README: all listed values are machine-learned estimates of what the stated method would give and should not be cited as calculations or measurements. Some random noise has been added.

In ML-r2SCAN, the work of adhesion (energy per area to part the interface into relaxed surfaces, leaving the impurity where the energy is lower) associated with the Be (0001)/aluminium diboride-structured YB2 (10-11) junction incorporating H at 6.3 atoms per nm² (remark: not checked against measurements) is about 0.82 J/m².
The short answer is that the ML-r2SCAN dopant segregation energy (best interface site relative to the semiconductor interior, negative if the interface is preferred) for the Mo_i defect at the Si (110) face beneath a layer of Zr5Ge3 (remark: an idealized interface) is -2.9 eV.
For the Sb (0001)/calcium hexaboride-structured YB6 (111) junction incorporating 1.4e15 H atoms per square centimetre (remark: not checked against measurements), ML-r2SCAN gives the separation energy per unit area (after relaxation, impurity kept on the side that minimizes the energy) as 0.0 J/m².
ML-r2SCAN puts the dopant segregation energy (positive if the dopant prefers the semiconductor interior to every interface site) for Mg substituting for Si at the interface of WC on Si (111) (remark: an idealized interface) at -3.6 eV.
System: W on In's site next to interstitial Ru in bixbyite In2O3 (Ia-3); functional: ML-HSE06; Eb (neutral pair from neutral constituents, isolated defects minus complex): 0.0 eV.
Next is the complex formed when one W atom in an interstitial position joins a vacancy decorated with three Sb on adjacent substitutional sites in diamond cubic Si, where ML-HSE06 puts the trapping energy (energy released when the neutral cluster binds one more neutral interstitial) at 2.10 eV.
